Estimated by a model fitted to DFT

{"formula": "monoclinic gallium oxide", "case": "Mn at an interstitial site complexed with a Ca dopant on a Ga site", "xc": "estimated HSE06", "association energy for Ca_Ga (q = -1) + Mn_i (q = 0) -> (Ca_Ga–Mn_i) (q = -1) (> 0 is attractive) [eV]": 0.23}
{"formula": "rutile germanium dioxide", "case": "P dopant on an O site complexed with a N dopant on an O site", "xc": "surrogate HSE06", "association energy for EF at the CBM (> 0 is attractive) [eV]": -0.26}
{"formula": "BN", "sg": "F-43m", "case": "Ba migration by the vacancy mechanism, zinc-blende, on B's site, paired with a vacancy of B, charge -4", "xc": "ML-estimated r2SCAN", "migration barrier [eV]": 3.96}
{"formula": "zinc-blende SiGe", "case": "N dopant on a Si site complexed with a Be dopant on a Ge site, ordered alloy structure", "xc": "surrogate HSE06", "association energy for Be_Ge (q = -2) + N_Si (q = +1) -> (Be_Ge–N_Si) (q = -1) (> 0 is attractive) [eV]": 1.2}
{"formula": "tetragonal zirconia", "case": "Ca_i migration, +2 charge state", "xc": "ML-predicted r2SCAN", "migration barrier [eV]": 1.96}
{"formula": "monoclinic HfO2", "sg": "P21/c", "case": "F on O's site next to Nb on Hf's site", "xc": "ML-HSE06", "association energy for F_O (q = -1) + Nb_Hf (q = -1) -> (F_O–Nb_Hf) (q = -2) (> 0 is attractive) [eV]": 0.27}
{"formula": "α-quartz silica", "case": "diffusion of O-site F via O vacancies, +3 charge state", "xc": "surrogate r2SCAN", "migration barrier [eV]": 3.2}
{"formula": "zinc-blende indium phosphide", "case": "Ga dopant on a P site complexed with an As dopant on an In site", "xc": "estimated HSE06", "remark": "shallow levels aren't counted", "donor level (+/0) above Ev [eV]": 0.43}
{"formula": "diamond cubic silicon", "sg": "Fd-3m", "case": "Ni at an interstitial site complexed with N at an interstitial site", "xc": "ML-estimated HSE06", "association energy for N_i (q = 0) + Ni_i (q = 0) -> (N_i–Ni_i) (q = 0) (> 0 is attractive) [eV]": 0.76}
{"formula": "cassiterite (tin dioxide)", "case": "O monovacancy complexed with a C dopant on an O site", "xc": "estimated HSE06", "association energy for EF at the VBM (> 0 is attractive) [eV]": -2.96}
{"formula": "monoclinic HfZrO4 (HZO)", "sg": "Pc", "case": "Hf monovacancy complexed with a Sr dopant on a Hf site, ordered alloy structure", "xc": "ML-HSE06", "association energy for neutral pair from neutral constituents (> 0 is attractive) [eV]": 1.74}
{"formula": "TiN", "sg": "Fm-3m", "case": "Sn migration by the vacancy mechanism, rock-salt, on N's site, paired with a vacancy of N", "xc": "ML-r2SCAN", "migration barrier [eV]": 3.93}